Q: What does ML-DFT-r2SCAN give for ordered KTa0.5Nb0.5Se2 (space group P-6m2, #187)?
A: The ΔHf (incl. SOC) is -1.13 eV/atom.

Q: What does ML-DFT-r2SCAN give for Pt2CoMg (space group I4/mmm, #139)?
A: The ΔHf (incl. SOC) is -0.48 eV/atom.

Q: What does ML-DFT-r2SCAN give for CoIrRhPt (space group P-62m)?
A: The ΔHf (incl. SOC) is -0.02 eV/atom.

Q: What does ML-r2SCAN+rVV10 give for RaCdF4 (space group P4/nmm, #129)?
A: The ΔHf (incl. SOC) is -3.25 eV/atom.